amorphous SiO2/HfO2 stack with an oxide layer whose cations are 50% actinium and 50% titanium by ML-r2SCAN (remark: a learned potential made the glass; this method failed a lab check; the HfO2 is largely crystalline) -> gate threshold voltage shift -0.38 V
amorphous SiO2/HfO2 stack with an oxide layer whose cations are 75% phosphorus and 25% tungsten by ML-r2SCAN (remark: a learned potential made the glass; this method failed a lab check; the HfO2 is largely crystalline) -> gate threshold voltage shift -0.46 V